Calculated results with some random noise added

[approximate HSE06] monoclinic HfO2, -5 state of substitutional In on the Hf sublattice diffusing with a Hf vacancy (remark: The guest and the vacancy have formal charges of one sign, so they may repel, and be kept together only by the definition): migration barrier (along [0 0 1]) = 2.66 eV
[approximate HSE06] AlAs, -2 state of mobile interstitial S, zinc-blende: energy barrier for diffusion (excluding formation) (in all three dimensions) = 1.86 eV